| compound | space group | system | method | remark | result |
|---|---|---|---|---|---|
| Sc-Ti-Co compound Sc5TiCo6 | Cmmm | - | ML-r2SCAN meta-GGA | - | formation energy per atom -0.31 eV/atom |
| ZrV8 | I4/mmm | (110) surface | an ML model of the study of adsorption in HSE06+D4 (starting from r²SCAN's structures) | - | HSE06-D4 Ead of H -1.20 eV |
| SrPt2Al2 | P21/m | - | ML-r2SCAN meta-GGA | - | formation energy per atom -1.04 eV/atom |
| La-Hf-Al-Cu compound La12HfAl8Cu16 | Immm | - | ML-r2SCAN meta-GGA | - | shear elastic modulus 25.2 GPa |
| NNi3C | Pm-3m | N_Ni–Ni_N double antisite, charge: 0 | ML-r2SCAN meta-GGA | - | swap energy ΔE_swap for two nearby atoms 3.76 eV |
| amorphous Mg5S87Se8 | - | - | ML-r²SCAN+rVV10 | a learned potential made the glass | mass density ρm 2.19 g/cm^3 |
| magnesium zinc oxide (Mg2ZnO3) | Immm | - | ML-r2SCAN meta-GGA | without LO-TO splitting | ω_max(Γ) 535 1/cm |
| amorphous Si44Co44B12 oxide | - | - | ML-r2SCAN meta-GGA | a learned potential made the glass | static relative permittivity 6.32 |
| amorphous Si0.47Mg0.37Ca0.16 | - | - | ML-r2SCAN meta-GGA | a learned potential made the glass | mass density ρm 2.23 g/cm^3 |
| amorphous Pb63B37 oxynitride with 10% N | - | - | ML-r²SCAN+rVV10 | a learned potential made the glass | mass density ρm 6.84 g/cm^3 |
| amorphous Al0.5Ti0.41Si0.09O1.75 | - | - | ML-r2SCAN meta-GGA | a learned potential made the glass | E_form -3.04 eV/atom |
| calcium iridium oxide (Ca3IrO5) | C2/m | - | ML-HSE06 hybrid DFT | - | low-frequency dielectric constant 16.4 |